amorphous Sr24.1Si18.9O47.3N9.7 / ML-HSE06 hybrid DFT (remark: a learned potential made the glass) / estimated bandgap with tail states: 3.96 eV
F6ScW (space group R-3), (31-42)-oriented surface, from the bulk band edges / ML-r²SCAN+U / valence band maximum below the vacuum level: 6.46 eV
interface between titanium aluminide (101) and magnesium titanate (0001) / ML-r²SCAN+rVV10 with HSE06 band edges / n-type barrier height: 0.56 eV
amorphous P16.1B11.9Mg7O65 / ML-r²SCAN with HSE06's shift (remark: a learned potential made the glass; this method failed a lab check) / estimated E_g (Tauc): 7.57 eV
CdCu2GeSTe3 (space group Cm), chromium substitutional on copper (Cr_{Cu}) / ML-r²SCAN+rVV10 with HSE06 band edges (remark: further charges may be stable) / (0/1+) defect level above the top of the valence band: 0.41 eV
N9Nb7 (space group C2/m), (001)-oriented surface / ML-r2SCAN meta-GGA / electron work function: 3.54 eV
La0.5Bi0.5Al0.75Sc0.25O3/CaxPb1−xSnO3 (x = 0.5) heterostructure on a (001) SrTiO3 substrate / an ML model of a dielectric-dependent hybrid with spin–orbit coupling (remark: this method failed a lab check) / barrier height for electrons going from La0.5Bi0.5Al0.75Sc0.25O3 to Ca0.5Pb0.5SnO3: -0.20 eV
Na2O10Te2U (space group P-1) / ML-r²SCAN+U / modulus of elasticity in shear: 35.6 GPa
germanium/In0.625Al0.375As0.8125Sb0.1875 heterostructure on a (001) GaAs substrate / ML-HSE06 with spin–orbit coupling (remark: this method failed a lab check) / barrier height for electrons going from Ge to In0.625Al0.375As0.8125Sb0.1875: -0.08 eV
La0.5Bi0.5Al0.25Sc0.75O3/sodium niobate heterostructure on a (001) NaTaO3 substrate / an ML model of a dielectric-dependent hybrid with spin–orbit coupling (remark: this method failed a lab check) / barrier height for electrons going from La0.5Bi0.5Al0.25Sc0.75O3 to NaNbO3: -1.07 eV
Hg4Mg2Se3Te3 (space group Ima2), (011)-oriented surface / ML-RPBE / ΔE_H (RPBE): 0.86 eV
monolayer MoSe2 on PdTe2 / ML-r²SCAN+rVV10 with HSE06 band edges (remark: this method failed a lab check) / n-type barrier height: 0.92 eV